Surrogate-model predictions

At the surrogate HSE06 level, a defect pair of a Be-on-C substitution and a Pd-on-C substitution in 4H-silicon carbide shows an E$_{b}$ for neutral pair from neutral constituents (positive if bound) of 2.38 eV. At the ML-estimated HSE06 level, Cl on P's site next to F on P's site in zinc-blende InP (F-43m) shows an E$_{b}$ for Cl$_\text{P}^{2+}$ + F$_\text{P}^{0}$ ⇌ (Cl$_\text{P}$–F$_\text{P}$)$^{2+}$ (positive if bound) of 0.72 eV. According to surrogate HSE06, a defect pair of a Ga-on-Zr substitution and an In-on-Zr substitution in HZO (No. 7) (alloy with ordered site occupancy) has an E$_{b}$ for Ga$_\text{Zr}^{+}$ + In$_\text{Zr}^{0}$ ⇌ (Ga$_\text{Zr}$–In$_\text{Zr}$)$^{+}$ (positive if bound) of 0.85 eV. At the ML-HSE06 level, a defect pair of an Au substitutional and a S substitutional in germanium-I shows an E$_{b}$ for Au$_\text{Ge}^{-}$ + S$_\text{Ge}^{+}$ ⇌ (Au$_\text{Ge}$–S$_\text{Ge}$)$^{0}$ (positive if bound) of 1.59 eV. According to estimated HSE06, a defect pair of a Ga-on-Si substitution and interstitial O in disilicon dinitride oxide (No. 36) has an E$_{b}$ for p-type limit, E$_{F}$ = E$_{v}$ (positive if bound) of 0.82 eV. At the ML-predicted HSE06 level, a defect pair of a C-on-B substitution and a Cl-on-N substitution in h-boron nitride shows an E$_{b}$ for n-type limit, E$_{F}$ = E$_{c}$ (positive if bound) of 2.44 eV. At the surrogate HSE06 level, a defect pair of a Be-on-Ga substitution and a Nb-on-Ga substitution in wurtzite gallium nitride shows an E$_{b}$ for neutral pair from neutral constituents (positive if bound) of 2.94 eV. At the ML-HSE06 level, a defect pair of a Si-on-Sn substitution and the Sn vacancy in romarchite (tin monoxide) shows an E$_{b}$ for Si$_\text{Sn}^{0}$ + V$_\text{Sn}^{2-}$ + 2 h⁺ ⇌ (Si$_\text{Sn}$–V$_\text{Sn}$)$^{0}$ (positive if bound) of 0.5 eV. According to estimated HSE06, a defect pair of an In-on-Sn substitution and an Y-on-Sn substitution in rutile tin dioxide has an E$_{b}$ for In$_\text{Sn}^{0}$ + Y$_\text{Sn}^{0}$ ⇌ (In$_\text{Sn}$–Y$_\text{Sn}$)$^{0}$ (positive if bound) of 0.72 eV. According to ML-HSE06, a defect pair of a Na-on-W substitution and a Si-on-W substitution in 2H-tungsten disulfide (No. 194) has an E$_{b}$ for Na$_\text{W}^{2-}$ + Si$_\text{W}^{-}$ ⇌ (Na$_\text{W}$–Si$_\text{W}$)$^{3-}$ (positive if bound) of 0.36 eV. According to surrogate HSE06, a defect pair of a La-on-Hf substitution and interstitial O in ferroelectric orthorhombic hafnium oxide has an E$_{b}$ for neutral pair from neutral constituents (positive if bound) of 0.83 eV. According to estimated HSE06, a defect pair of a Sn-on-Al substitution and the Al vacancy in wurtzite aluminum nitride (No. 186) has an E$_{b}$ for Sn$_\text{Al}^{+}$ + V$_\text{Al}^{2-}$ ⇌ (Sn$_\text{Al}$–V$_\text{Al}$)$^{-}$ (positive if bound) of 1.41 eV.